crystal	space group	theory	longitudinal wave speed cL [km/s]
Sr15Mg6Zn8Ga9 intermetallic	I4/mcm	ML-r²SCAN	3.90